Estimates for ideal, clean interfaces

estimated r2SCAN+rVV10 predicts that hexagonal Ti₂AlC(0001)/thortveitite-type In₂Si₂O₇(110) (remark: this method failed a lab check: work of separation) has a separation work of 3.72 J/m2. estimated r2SCAN+rVV10 predicts that Pm-3m TmTl(110) on Fm-3m TaN(100) has a separation work of 2.07 J/m2.